Machine-learning estimates for real and hypothetical materials (not calculations)

Formula & Symmetry & Case & Method & Heat of solution ΔH$_{sol}$ from the pure element [eV] \\
\hline
hcp Mo & - & isolated Ga solute atom & ML-r²SCAN & -0.27 \\
Nb & P63/mmc & dilute Ca solute & ML-r²SCAN & 2.25 \\
Sn & I4$_1$/amd, No. 141 & isolated Zn solute atom & ML-r²SCAN & 0.35 \\
Au & - & isolated Ag solute atom & ML-r²SCAN & -0.20 \\
Cu & Fm-3m & dilute Zr solute & ML-r²SCAN & 0.72 \\
Zr & P6$_3$/mmc, No. 194 & isolated Sc solute atom & ML-r²SCAN & -0.02 \\
Ag & - & isolated Al solute atom & ML-r²SCAN & -0.16 \\